Estimates from a network trained on simulations for real and hypothetical materials:

compound  symmetry  theory  estimated E<sub>gap</sub> [eV]
La<sub>8</sub>BiPt<sub>3</sub>Au<sub>3</sub>  P4/mbm  ML-DFT (r2SCAN)  0.00